Rough figures, taken from calculations and perturbed at random.

Property: metastable charge-state transition level (-/0) under the CBM; system: substitutional phosphorus on the silicon site in sinoite (Si$_{2}$N$_{2}$O); approximate HSE value: 2.9 eV.
The approximate r²SCAN value of the complex binding energy (> 0 is attractive) for (Sr$_\text{Hf}$–Zr$_\text{Hf}$)$^{+}$ from Sr$_\text{Hf}^{+}$ + Zr$_\text{Hf}^{0}$ for substitutional strontium on the hafnium site paired with substitutional zirconium on the hafnium site in ferroelectric orthorhombic HfO$_{2}$ (remark: the host may rearrange around Sr_Hf–Zr_Hf(+1); the host may rearrange around Sr_Hf(+1)) is about -0.19 eV.
At the approximate r²SCAN (VASP, relaxed) level, the electron Schottky barrier shift Δφ$_{Bn}$ for Se for Si in the film (site 10, with 7 Ni and 2 Si as neighbours) at a contact of amorphous Ni0.50Si0.50 on Si, sample 3 is -0.06 eV.
Question: For the B dopant occupying void site 1, surrounded by 3 Ti and 5 Ge atoms, in the film of amorphous-Ti$_{0.50}$Ge$_{0.50}$-on-Ge contact sample 2, what is the electron Schottky barrier shift Δφ$_{Bn}$ in approximate HSE06 + spin-orbit coupling? Answer: about 0.2 eV.
Applied to Al0.875Ga0.125As0.625P0.375/GaAs on GaAs(110), approximate HSE06 + spin-orbit coupling gives the valence-band edge of Al$_{0.875}$Ga$_{0.125}$As$_{0.625}$P$_{0.375}$ above that of GaAs as about -0.6 eV.
Within the approximate HSE approximation, the charge-state transition level (0/+) under the CBM for substitutional carbon on the sulfur site paired with substitutional rhenium on the molybdenum site in molybdenite (MoS$_{2}$) (P6$_{3}$/mmc) takes the value 0.49 eV.
What does approximate r²SCAN give for the ΔG$_{seg}$ at grain boundaries of a solid solution of indium in gold at a temperature of 550 K? -0.13 eV.
The approximate r²SCAN+rVV10 functional places the unrelaxed work of separation W$_{sep}$ for monolayer SnS on NbSe2 at about 0.4 J m⁻².
The approximate HSE prediction for the max. E$_{TS}$ over solute jumps of yttrium-vacancy-assisted migration of yttrium-site boron in bixbyite Y$_{2}$O$_{3}$ (q = -3) is about 2.71 eV.
In the case of P substituting for Si in atomic plane 4 of the interface between amorphous Ti$_{0.62}$(Si,Ge)0.38 and Si$_{0.5}$Ge$_{0.5}$ (site 1, coordinated by 2 Ge and 2 Si, sample 2), the electron Schottky barrier shift Δφ$_{Bn}$ from approximate HSE06 + spin-orbit coupling is about -0.69 eV.
Estimated dopant segregation energy (interface minus Si bulk) for Mg in place of Ge or Si at the interface of Ge on Si(001) (0.84×10¹⁴ per cm²) (approximate r²SCAN): about -1.07 eV.
Here the charge-state transition level (2-/-) referenced to the VBM for a germanium–silicon divacancy in zinc blende SiGe (long-range-ordered alloy) (remark: v_Ge–v_Si can rearrange into a lower defect) is given by approximate r²SCAN as 0.2 eV.
The approximate HSE result for the E$_{seg}$ (relative to bulk GaN) of Mg incorporated on Al or Ga sites at the Al$_{0.25}$Ga$_{0.75}$N/GaN(0001) heterojunction interface (impurity sheet density 2.85×10¹⁴ cm⁻²) is about -0.01 eV.
With the approximate r²SCAN+rVV10 with HSE06 band edges functional, the valence-band edge of MoSi$_{2}$N$_{4}$ above that of In$_{2}$Se$_{3}$-tet for a bilayer with In2Se3-tet on top of MoSi$_{2}$N$_{4}$ (remark: this method failed a lab check: barrier for holes) works out to -0.4 eV.
